Neural-network predictions for known or invented materials (not simulated directly)

Q: What does ML-r²SCAN+rVV10 with HSE06 band edges give for the AlB<sub>2</sub> (10-12)/Cu<sub>2</sub>ZnSiS<sub>4</sub> (110) interface (remark: this method failed a lab check)?
A: The electron barrier is 1.51 eV.

Task: estimate the ML-DFT (r2SCAN) result for a neutral S vacancy in MgS (P63mc) (S-rich).
Answer: formation energy 4.82 eV